ML-r2SCAN meta-GGA gives LaRhPdAl (space group F-43m) a plasma frequency of 4.89 eV.
ML-r2SCAN meta-GGA gives CuAl2-type FeSn2 a plasma frequency of 2.75 eV.
ML-r2SCAN meta-GGA gives In2 La1 Mg1 Rh4 (space group R-3m) a plasma frequency of 3.55 eV.
ML-r2SCAN meta-GGA gives Ir6 Rh2 Ti1 (space group C2/m) a plasma frequency of 4.58 eV.
ML-r2SCAN meta-GGA predicts that B4 Mn1 Sc1 (space group Pbam) has a plasma frequency of 2.14 eV.
ML-r2SCAN+U gives Ag1 Cu1 F8 Pd2 (space group C2/m) a plasma frequency of 0.92 eV.
ML-r2SCAN meta-GGA gives Al1 C1 Ca1 Zr2 (space group P4/mmm) a plasma frequency of 3.31 eV.
ML-r2SCAN meta-GGA predicts that Nb6 Pd1 V1 (space group I4/mmm) has a plasma frequency of 4.25 eV.
ML-r2SCAN meta-GGA predicts that Mn1 Nb1 Ni9 V1 (space group R3m) has a plasma frequency of 2.00 eV.
ML-r2SCAN meta-GGA gives C2 Mn9 P3 Sc10 Zr6 (space group C2/m) a plasma frequency of 1.16 eV.
ML-r2SCAN meta-GGA gives Ga1 Se3 Y4 (space group Cmmm) a plasma frequency of 3.51 eV.
ML-r2SCAN meta-GGA predicts that Mn1 Pt7 (space group I4/mmm) has a plasma frequency of 5.50 eV.
ML-r2SCAN meta-GGA predicts that Fe2 Sc1 Si4 Tb1 (space group P21/m) has a plasma frequency of 2.28 eV.
ML-r2SCAN meta-GGA gives Zn2PdSi3 (space group P63/mmc) a plasma frequency of 4.99 eV.
ML-r2SCAN meta-GGA gives CaCo3Si2 (space group P6/mmm) a plasma frequency of 4.23 eV.
ML-r2SCAN meta-GGA predicts that Au14 N1 Ni14 Pt1 Si2 (space group P42/nnm) has a plasma frequency of 3.73 eV.
ML-r2SCAN meta-GGA gives Ge2 Pd4 Y1 (space group P42/mnm) a plasma frequency of 3.93 eV.
ML-r2SCAN meta-GGA predicts that MnGa2In (space group Pmma) has a plasma frequency of 3.86 eV.
ML-r2SCAN+rVV10 gives Sr2Ru2Bi (space group Immm) a plasma frequency of 3.70 eV.
ML-r2SCAN meta-GGA gives Y2ZrNi9 (space group Pca21) a plasma frequency of 2.66 eV.
ML-r2SCAN, from the Fermi surface gives Cu1 Mg1 Pt1 Ti1 (space group F-43m) a ⟨ωp⟩ of 4.01 eV.
ML-r2SCAN meta-GGA gives Ge2 Rh6 Sn1 Y9 (space group P4/mmm) a plasma frequency of 3.58 eV.
ML-r2SCAN meta-GGA predicts that La2HfFe8Co11 (space group P42/m) has a plasma frequency of 2.94 eV.
ML-r2SCAN meta-GGA predicts that Al1 Cd1 F6 (space group R-3) has a plasma frequency of 1.15 eV.